# Estimates from a network trained on simulations for known or invented materials (not first-principles results)

La3TiO6 in P1
functional: ML-r2SCAN+U
DOS effective mass md* of the conduction band: 3.3 mₑ

TlNbOCl4 in Pbca
functional: ML-r2SCAN+rVV10
DOS effective mass md* of the conduction band: 4.0 mₑ

Y6Sn4S17 in P-1
functional: ML-DFT (r2SCAN)
DOS effective mass md* of the conduction band: 1.50 mₑ

CaNpO2(SeO3)2 in C2/m
functional: ML-r2SCAN+rVV10
DOS effective mass md* of the conduction band: 9.3 mₑ

CaAsP in C2
functional: ML-DFT (r2SCAN)
DOS effective mass md* of the conduction band: 0.71 mₑ

Pr6Er2Sc2O15 in P-62m
functional: ML-DFT (r2SCAN)
DOS effective mass md* of the conduction band: 0.86 mₑ

NaMgIrH6 in Pc
functional: ML-DFT (r2SCAN)
DOS effective mass md* of the conduction band: 1.05 mₑ

C5H3Cl2N in Pnma
functional: ML-r2SCAN+rVV10
DOS effective mass md* of the conduction band: 5.4 mₑ

SrBaCd2As3 in C2/m
functional: ML-DFT (r2SCAN)
DOS effective mass md* of the conduction band: 0.48 mₑ

SrCoPaO5 in C2/c
functional: ML-r2SCAN+U
DOS effective mass md* of the conduction band: 19.4 mₑ

CuLa2F8 in C2/m
functional: ML-DFT (r2SCAN)
DOS effective mass md* of the conduction band: 19.9 mₑ

Na2Li4Zn3S6 in C2/c
functional: ML-DFT (r2SCAN)
DOS effective mass md* of the conduction band: 0.33 mₑ